Crystal & Method & Remark & Young's modulus [GPa] \\
\hline
Al24Sb27Ga11Te38 glass & ML-r2SCAN+rVV10 & a learned potential made the glass & 36.1 \\
65.9WO3–22Ta2O5–12.2ZnO glass (mol%) & ML-r2SCAN+rVV10 & a learned potential made the glass & 50.5 \\
Ti0.94Si0.06O1.66N0.226 glass & ML-r2SCAN+rVV10 & a learned potential made the glass & 134 \\
amorphous Zr55As37Al8 oxide & ML-r2SCAN+rVV10 & a learned potential made the glass & 98 \\
glassy Ni43P25Fe21Co11 & ML-DFT (r2SCAN) & a learned potential made the glass; the modulus is about 15% above a fully relaxed glass's & 134 \\
amorphous As40Ga34Hf13Ge13 oxide & ML-r2SCAN+rVV10 & a learned potential made the glass & 71 \\
glassy Fe79B9C12 & ML-DFT (r2SCAN) & a learned potential made the glass; the modulus is about 15% above a fully relaxed glass's & 171 \\
amorphous Mg62Zr28Ta10 oxide & ML-r2SCAN+rVV10 & a learned potential made the glass & 129 \\
C77Zr23 glass (density 2.424 g/cm³) & ML-r2SCAN+rVV10 & a learned potential made the glass & 233 \\
58Al2O3–42Ga2O3 glass (mol%) & ML-r2SCAN+rVV10 & a learned potential made the glass & 140 \\
glassy Fe69B20Al11 & ML-DFT (r2SCAN) & a learned potential made the glass; the modulus is about 15% above a fully relaxed glass's & 169 \\
53.1ZnO–23.5In2O3–23.5SnO2 glass (mol%) & ML-r2SCAN+rVV10 & a learned potential made the glass & 107 \\
amorphous Si94Lu6 oxide & ML-r2SCAN+rVV10 & a learned potential made the glass & 69 \\
amorphous Sb95Ba5 oxide & ML-r2SCAN+rVV10 & a learned potential made the glass & 72 \\
As25Se75 glass & ML-r2SCAN+rVV10 & a learned potential made the glass & 13.3 \\
amorphous Sb14Si18Te68 & ML-r2SCAN+rVV10 & a learned potential made the glass & 17.8 \\